scandium oxysulfide (0001) (P63/mmc) covered by nickel germanide (001) (Pnma) by ML-r²SCAN+rVV10 with HSE06 band edges (remark: this method failed a lab check) -> n-type SBH 0.94 eV
Ca3Zr2O2(PO4)4(010) surface (P-1), from the bulk band edges by ML-HSE06 hybrid DFT -> VBM depth below vacuum 8.32 eV
amorphous Ti79W14Si7 oxide by ML-r²SCAN+rVV10 (remark: a learned potential made the glass) -> Young modulus 95 GPa
platinum (110) (Fm-3m)/Ta5B6 (010) (Cmmm) by ML-r²SCAN+rVV10 (remark: this method failed a lab check) -> W_sep 5.58 J/m²
bilayer VAgP2S6 by ML-r²SCAN+rVV10 (remark: this method failed a lab check) -> work of separation W_sep 0.249 J/m²
SnO2(110) surface (P42/mnm) by ML-r²SCAN+U -> E_surf 1.41 J/m²
MgCd3Te4 (I-42m), In-on-Cd substitution (InCd), defect formation energy minimized over growth conditions by ML-r²SCAN+rVV10 with HSE06 band edges (remark: further charges may be stable) -> defect formation energy at mid-gap 0.02 eV
Ta6InSb(210) surface (Pm-3) by ML-DFT (PBEsol) -> E_surf 2.25 J/m²
Ca2In4Sn3 (C2/m) by ML-r2SCAN meta-GGA -> ħω_p 5.02 eV
Ba3DyAl2S4Br7 (R3) by ML-r²SCAN+rVV10 -> m_h* 3.8 mₑ
fcc Ag, dilute Hf impurity by ML-r2SCAN meta-GGA -> impurity solution energy relative to its pure element 0.55 eV
Na2YIrO6 (P21/c) by ML-r2SCAN meta-GGA -> incompressibility 114 GPa
NaInGa4Te8 (C2), at 300 K by ML-r²SCAN+rVV10 -> phonon thermal conductivity of the isotopically pure crystal 1.18 W/(m·K)
hafnium (0001)/ML antimonene by ML-r²SCAN+rVV10 -> work per unit area to rigidly separate the interface 1.93 J/m²
NaSr3Ni2Co2N4 (Cmm2) by ML-DFT (PBEsol) -> incompressibility 93 GPa
MgTa4Se8 (R-3m) by ML-r2SCAN meta-GGA -> formation energy from the elements -0.96 eV atom⁻¹
MnB4O7 (Pmn21) by an ML model of an optimally tuned hybrid with spin-orbit coupling -> predicted electronic band gap 8.28 eV
a-Al–P–Ca–Sc–O (27 at.% Al, 4.3 at.% P, 4.3 at.% Ca, 3.5 at.% Sc and 60.9 at.% O) by ML-r²SCAN with HSE06's shift (remark: a learned potential made the glass; this method failed a lab check) -> predicted Tauc gap 6.16 eV
Ca3BCNCl2 (C2/m) by ML-r2SCAN meta-GGA -> static dielectric constant ε_0 9.3
hafnium/In2AsP (110) Schottky contact by ML-r2SCAN meta-GGA -> interface energy per unit area -1.19 J/m²
Y3InSnPd7 (P21212) by ML-r2SCAN meta-GGA -> formation energy from the elements -0.86 eV atom⁻¹
LiScHg2 (Fm-3m) by ML-r2SCAN meta-GGA -> formation energy from the elements -0.44 eV atom⁻¹
a-La–Zr–Ge–Ta–O (21.3 at.% La, 9.5 at.% Zr, 4.8 at.% Ge, 1.1 at.% Ta and 63.3 at.% O) by ML-r2SCAN meta-GGA (remark: a learned potential made the glass) -> static dielectric constant 22.6
CaCl2(110) surface (P42/mnm) by ML-r2SCAN meta-GGA -> VBM depth below vacuum 7.80 eV